These calculated values have been blurred a little, so none is exact

monoclinic HfO2 (space group P21/c), nearest-neighbour configuration of the Zr_Hf substitutional defect and La substituting for Hf by approximate HSE06 (remark: the host may rearrange around La_Hf(+2)) => energy lowering upon pairing, La_Hf(+2) + Zr_Hf(0) → La_Hf–Zr_Hf(+2) -0.65 eV
4H-SiC (space group P63mc), vanadium (V, which isn't a vacancy) on Si's site next to a vacancy of C by approximate DFT-HSE06 => transition level ε(+2/+1) measured from the VBM 0.59 eV
ZnO (space group P63mc), Mo_int in the +4 charge state, wurtzite, unpaired electrons: 2 by approximate r2SCAN (remark: In r2SCAN a form with the displaced host atom further from the guest, or the host further rearranged, lies up to 0.8 eV below the lowest compact form) => hopping barrier for long-range diffusion (within the (0 0 1) plane) 1.41 eV
monoclinic Ga2O3, nearest-neighbor pair of a Zn_Ga substitution and an In_Ga substitution by approximate HSE06 => fixed-charge binding energy for In_Ga(0) + Zn_Ga(-1) → In_Ga–Zn_Ga(-1) 0.1 eV
Al2O3 (space group C2/m), nitrogen migration by the vacancy mechanism, θ-phase, on O's site, paired with a vacancy of O, charge -1 by approximate HSE06 (remark: At the highest saddle the closed shell isn't the lowest electronic state) => migration barrier (along [0 1 0]) 4.77 eV
α-quartz SiO2, Ge_Si-V_Si pair by approximate HSE06 (remark: Ge_Si–v_Si(-4) has rearranged away from the named sites; Ge_Si–v_Si(-4) may not be converged; Ge_Si–v_Si can rearrange into a lower defect; v_Si(-4) may not be converged) => pair binding energy at total charge -4 0.75 eV
wurtzite AlN (space group P63mc), nearest-neighbour pair of the Zn-on-Al substitution and Zn on the Al sublattice by approximate HSE06 => E(0/-1) − E_VBM 0.77 eV
bixbyite In2O3, complex of N replacing an O atom and Si substituting for In by approximate HSE06 => binding energy (positive if they attract) (between neutral defects) 1.69 eV
HfZrO4 (space group Pc), La on Hf's site next to Mg on Hf's site, an ordered alloy by approximate HSE06 (remark: the host may rearrange around La_Hf–Mg_Hf(+1); the host may rearrange around Mg_Hf(+1); a lower state of Mg_Hf(+1) may be missing) => fixed-charge binding energy (q = +1) 1.4 eV
bulk hexagonal BN, diffusing C interstitials [-2] by approximate r2SCAN => activation energy for migration (within the (0 0 1) plane) 1.31 eV
ZrSiO4, interstitial Fe atoms in charge state +3, zircon-type, unpaired electrons: 5 by approximate r2SCAN => long-range migration barrier (along [0 0 1]) 0.13 eV
Sc2O3 (space group Ia-3), interstitial P atoms in charge state -1, bixbyite by approximate r2SCAN => migration barrier (in all three dimensions) 1.14 eV